formula	space group	system	method	remark	result
molybdenum disulfide monolayer supported on titanium(10-11)	-	-	ML-r2SCAN+rVV10	-	unrelaxed work of separation 3.86 J/m²
BrF4Rb	#71	-	ML-DFT-HSE06	-	electronic permittivity 2.26
Fe2Pd2Ta3(001) surface	#139	-	ML-DFT-r2SCAN	-	surface energy 1.81 J/m2
interface between titanium(0001) and lithium oxide (111)	-	-	ML-r2SCAN+rVV10	this method failed a lab check	work of separation 1.04 J/m²
glassy silicon titanium zirconium oxide (Si0.51Ti0.27Zr0.22O2)	-	-	ML-r2SCAN with HSE06's shift	a learned potential made the glass; this method failed a lab check	predicted Tauc gap 4.60 eV
amorphous Hf54La32Ni14 oxide	-	-	ML-r2SCAN with HSE06's shift	a learned potential made the glass; this method failed a lab check	predicted Tauc gap 4.86 eV
HfIn2S5	#62	hafnium-on-indium antisite defect	ML-r2SCAN with HSE06 band edges	further charges may be stable	transition level above valence band (+1/0) 1.90 eV
PtSr4Tm	#15	-	ML-DFT-r2SCAN	-	energy of formation -0.34 eV/atom
K3Np2O7	I4/mmm	Np migration by the vacancy mechanism, charge: 3, path: the easiest	ML-HSE06 on a learned potential's paths	-	migration barrier 2.70 eV
La2N5TaV(100) surface	#4	-	ML-DFT-r2SCAN	-	work function 2.59 eV
glassy aluminum yttrium silicon oxide (Y/(Al+Y+Si) = 0.22, Si/(Al+Y+Si) = 0.16)	-	-	an ML model of a learned potential	-	density 3.38 g/cm³
amorphous Ge23Te64Se13	-	-	ML-DFT-r2SCAN	a learned potential made the glass	static dielectric constant 23.4